interface of Hg$_x$Cd$_{1-x}$S (x = 0.6875) with In$_x$Al$_{1-x}$As (x = 0.0625) grown on In$_{0.6}$Ga$_{0.4}$As(001) / ML-HSE06 + SOC (remark: this method failed a lab check) / valence band offset of the first layer with respect to the second layer: -0.4 eV
interface of In$_{0.375}$Ga$_{0.625}$As$_{0.8125}$Sb$_{0.1875}$ with Zn$_{0.5}$Mg$_{0.5}$Se$_{0.8125}$Te$_{0.1875}$ grown on InP(001) / ML-HSE06 + SOC (remark: this method failed a lab check) / valence band offset of the first layer with respect to the second layer: 1.2 eV
interface of In$_x$Al$_{1-x}$As (x = 0.625) with In$_x$Ga$_{1-x}$As (x = 0.875) grown on GaAs(001) / ML-HSE06 + SOC (remark: this method failed a lab check) / valence band offset of the first layer with respect to the second layer: -0.3 eV
interface of In$_{0.625}$Al$_{0.1875}$Ga$_{0.1875}$As with In$_{0.1875}$Al$_{0.5}$Ga$_{0.3125}$P$_{0.1875}$Sb$_{0.8125}$ grown on In$_{0.3125}$Ga$_{0.6875}$As(001) / ML-HSE06 + SOC (remark: this method failed a lab check) / valence band offset of the first layer with respect to the second layer: -0.6 eV
interface of InAs$_{1-x}$P$_x$ (x = 0.8125) with In$_{0.3125}$Al$_{0.6875}$As$_{0.875}$P$_{0.125}$ grown on GaSb(001) / ML-HSE06 + SOC (remark: this method failed a lab check) / valence band offset of the first layer with respect to the second layer: -0.1 eV
interface of In$_{0.6875}$Al$_{0.3125}$As$_{0.3125}$P$_{0.6875}$ with AlAs grown on Si$_{0.03125}$Ge$_{0.96875}$(001) / ML-HSE06 + SOC (remark: this method failed a lab check) / valence band offset of the first layer with respect to the second layer: 0.2 eV
interface of In$_x$Ga$_{1-x}$P (x = 0.1875) with Al$_x$Ga$_{1-x}$P (x = 0.6875) grown on InP(001) / ML-HSE06 + SOC (remark: this method failed a lab check) / valence band offset of the first layer with respect to the second layer: 0.3 eV
interface of Al$_x$Ga$_{1-x}$As (x = 0.75) with In$_{0.25}$Al$_{0.75}$As$_{0.875}$Sb$_{0.125}$ grown on GaAs(001) / ML-HSE06 + SOC (remark: this method failed a lab check) / valence band offset of the first layer with respect to the second layer: -0.4 eV